crystal & functional & interface energy [J/m²] \\
\hline
film of LaNi3 on GaSb(110) & ML-r2SCAN & -0.80 \\
film of La2Sb on ZnSe(110) & ML-r2SCAN & -2.05 \\
film of ScB2 on Si(001), with segregated Ga & ML-r2SCAN & 1.38 \\
film of Ni2Ge on BP(001) & ML-r2SCAN & 1.12 \\
film of AuCu on BP(001) & ML-r2SCAN & 1.00 \\
YGa on AlGaSb2(001) & ML-r2SCAN & -0.14 \\
Y5Sn3 on GaP(110) & ML-r2SCAN & -0.70 \\
film of MgB2 on CdSe(0001) & ML-r2SCAN & -0.07 \\
film of VNi2 on CdTe(001) & ML-r2SCAN & 1.19 \\
film of NbAl3 on InGaP2(001) & ML-r2SCAN & 0.94 \\
film of ScPd on AlGaAs2(110) & ML-r2SCAN & 0.10 \\
film of Ca5Ge3 on CdSe(10-10) & ML-r2SCAN & -1.65 \\